A machine-learned model estimated all of the following values to approximate the stated functional; they are not calculations or measurements. Some random noise has been added.

What does estimated r2SCAN give for the segregation energy per dopant atom of the YTe/SiGe(110) interface with B substituting for Si (remark: an idealized interface)? 0.4 eV.
Method: estimated HSE06; property: neutral-pair binding energy; structure: 3C-SiC containing Cr occupying one Si site and substitutional N on the C site as nearest neighbours; value: 2.11 eV.
The value we adopt for the estimated r2SCAN dopant segregation energy (best interface site relative to the semiconductor interior, negative if the interface is preferred) of a single vanadium interstitial at the interface of amorphous Al0.9Mg0.1O1.45 on SiGe(001) (remark: an idealized interface; a learned potential made the glass) is -2.3 eV.
The binding energy obtained with estimated HSE06 for Cu occupying one Si site and the Ru_i defect side by side in SiGe, ordered as zinc blende (the real alloy is random) (remark: all defects neutral) is 1.72 eV.
Our estimated HSE06 estimate of the complex binding energy (sum of the two neutral formation energies minus that of the neutral pair) for the 1NN complex of Zr at a site normally held by Ge with one Bi atom in place of a host Ge atom in germanium is 1.5 eV.
For SiGe (F-43m) containing a single Hf atom replacing Ge and Zr on the Si sublattice as nearest neighbours (remark: all defects neutral), the estimated HSE06 defect-defect binding energy is about 1.84 eV.
For a system consisting of interstitial Au at the buried interface of VN-covered Si(110) (remark: an idealized interface), the estimated r2SCAN segregation energy (dopant energy at the best interface site minus that inside the semiconductor) is -1.7 eV.
For a system consisting of Al substituting for Si sitting between the Au2Ga film and the Si(110) surface (remark: an idealized interface), the estimated r2SCAN segregation energy is -0.86 eV.
What does estimated HSE06 give for the pair binding energy of Te at a site normally held by O immediately neighbouring Sn at a site normally held by In in bixbyite In2O3 (remark: all defects neutral)? -0.73 eV.
Question: For silicon containing a single F interstitial attached to a monovacancy with three Zn substituted in its first shell (remark: all defects neutral), what is the interstitial-to-cluster binding energy in estimated HSE06? Answer: about 3.1 eV.
